Neural-network predictions

[ML-r2SCAN with HSE06 band edges] RaMg3SiN4 (P21), Mg on Ra's site (remark: further charges may be stable): (0/-) level relative to the valence band maximum = 3.1 eV
[ML-DD-RSH-CAM] Ba₂CaBi₂ (Cmc2₁), Ba_Ca (remark: further charges may be stable): (0/-) level relative to the valence band maximum = 1.7 eV
[ML-DD-RSH-CAM] barium fluoride (Fm-3m), O_F (remark: further charges may be stable): (0/-) level relative to the valence band maximum = 7.5 eV
[ML-hybrid DFT (HSE06)] RbSb₂ (C2/m), Te_Sb (remark: further charges may be stable): (0/-) level relative to the valence band maximum = 0.5 eV
[ML-hybrid DFT (HSE06)] ordered Ga₀.₂Al₀.₈N (Cc), Ba_Al (remark: further charges may be stable): (0/-) level relative to the valence band maximum = 1.6 eV
[ML-r2SCAN with HSE06 band edges] ordered CuGaTe₀.₅S₁.₅ (C2), N_Te (remark: further charges may be stable): (0/-) level relative to the valence band maximum = 0.0 eV
[ML-hybrid DFT (HSE06)] magnesium metagermanate (C2/c), H_O (remark: further charges may be stable): (0/-) level relative to the valence band maximum = 3.8 eV
[ML-DD-RSH-CAM] Y2O3 (C2/m), S on O's site (remark: further charges may be stable): (0/-) level relative to the valence band maximum = 6.3 eV
[ML-hybrid DFT (HSE06)] SrYF₅ (C2/c), S_F (remark: further charges may be stable): (0/-) level relative to the valence band maximum = 4.5 eV
[ML-hybrid DFT (HSE06)] AcAgSe₂ (P2₁2₁2₁), Seᵢ (remark: further charges may be stable): (0/-) level relative to the valence band maximum = 1.4 eV
[ML-r2SCAN with HSE06 band edges] BaAl₂Ge₂O₈ (C2/c), Sb_Ge (remark: further charges may be stable): (0/-) level relative to the valence band maximum = 4.1 eV
[ML-r2SCAN with HSE06 band edges] ordered Ba₀.₄Ca₀.₆F₂ (C2/m), Fᵢ (remark: further charges may be stable): (0/-) level relative to the valence band maximum = 2.1 eV
[ML-r2SCAN with HSE06 band edges] Al₄SiO₈ (C2/m), Co_Al (remark: further charges may be stable): (0/-) level relative to the valence band maximum = 3.4 eV
[ML-r2SCAN with HSE06 band edges] BaCa₂O₃ (P2₁/m), Ca_Ba (remark: further charges may be stable): (0/-) level relative to the valence band maximum = 4.1 eV
[ML-DD-RSH-CAM] potassium magnesium fluoride (Pm-3m), I_F (remark: further charges may be stable): (0/-) level relative to the valence band maximum = 9.3 eV
[ML-hybrid DFT (HSE06)] ordered Hg₀.₇₅Zn₀.₂₅S (Cmcm), Ni_Hg (remark: further charges may be stable): (0/-) level relative to the valence band maximum = 1.3 eV
[ML-r2SCAN with HSE06 band edges] Cu₂WO₄ (P-1), C_O (remark: further charges may be stable): (0/-) level relative to the valence band maximum = 0.8 eV
[ML-r2SCAN+rVV10 with HSE06 band edges] BaScAgSe₃ (Cmcm), Ba_Sc (remark: further charges may be stable): (0/-) level relative to the valence band maximum = 0.0 eV
[ML-hybrid DFT (HSE06)] AgZn₂AlS₄ (I-42m), Li_Zn (remark: further charges may be stable): (0/-) level relative to the valence band maximum = 0.3 eV
[ML-r2SCAN with HSE06 band edges] Cd₃O₂F₂ (P4₂/nmc), V_F (remark: further charges may be stable): (0/-) level relative to the valence band maximum = 2.3 eV
[ML-hybrid DFT (HSE06)] zinc diphosphide (P2₁/c), O_P (remark: further charges may be stable): (0/-) level relative to the valence band maximum = 0.9 eV
[ML-hybrid DFT (HSE06)] Ba2SnO4 (I4/mmm), In on Sn's site (remark: further charges may be stable): (0/-) level relative to the valence band maximum = 0.7 eV
[ML-hybrid DFT (HSE06)] Zn₃CrN₄ (Pmn2₁), Li_Zn (remark: further charges may be stable): (0/-) level relative to the valence band maximum = 0.1 eV
[ML-hybrid DFT (HSE06)] CaAgScTe3 (P21/m), Ag vacancy (remark: further charges may be stable): (0/-) level relative to the valence band maximum = 0.0 eV
[ML-r2SCAN+rVV10 with HSE06 band edges] BaYAgTe₃ (Cmcm), Tm_Ba (remark: further charges may be stable; 4f levels left out): (0/-) level relative to the valence band maximum = 1.5 eV
[ML-hybrid DFT (HSE06)] C₈H₈I₂ (P2₁/c), Se_I (remark: further charges may be stable): (0/-) level relative to the valence band maximum = 2.1 eV
[ML-DD-RSH-CAM] CaIn₄Se₇ (C2), Ca_In (remark: further charges may be stable): (0/-) level relative to the valence band maximum = 0.8 eV
[ML-hybrid DFT (HSE06)] Y₄N₂Te₃ (Pnma), V_N (remark: further charges may be stable): (0/-) level relative to the valence band maximum = 2.0 eV
[ML-r2SCAN+rVV10 with HSE06 band edges] CsAgPaTe3 (P21/m), Cs on Ag's site (remark: further charges may be stable): (0/-) level relative to the valence band maximum = 1.3 eV
[ML-r2SCAN with HSE06 band edges] BeCN₂ (I-42d), Li_Be (remark: further charges may be stable): (0/-) level relative to the valence band maximum = 1.3 eV
[ML-hybrid DFT (HSE06)] ordered BeTe₀.₅Se₀.₅ (I-42d), I_Se (remark: further charges may be stable): (0/-) level relative to the valence band maximum = 3.0 eV
[ML-r2SCAN+rVV10 with HSE06 band edges] ordered Hg₀.₅Cd₀.₅S₀.₅Se₀.₅ (R3), V_Cd (remark: further charges may be stable): (0/-) level relative to the valence band maximum = 0.5 eV